Rough figures, taken from calculations and perturbed at random

Formula  Space group  Case  Method  Remark  Result
rutile TiO2  P42/mnm  extra, interstitial H atom beside Nb substituting for Ti  approximate HSE06  sensitive to the host's soft mode  depth of the +2/0 level below the CBM 1.07 eV
alpha-Al2O3  R-3c  first-neighbour pair formed by substitutional Ga on the Al site and C on the O sublattice  approximate HSE06  -  transition level below conduction band (+3/+2) 5.68 eV
HfZrO4  Pc  Sc on Hf's site next to a vacancy of O, an ordered alloy  approximate HSE06  -  -2/-3 transition level relative to the CBM (downward) 0.34 eV
wurtzite AlN  -  Li_Al substitution beside lithium in place of one aluminum atom  approximate HSE06  the host may rearrange around Li_Al–Li_Al(0); Li_Al–Li_Al can rearrange into a lower defect  0/-1 transition level relative to the CBM (downward) 3.71 eV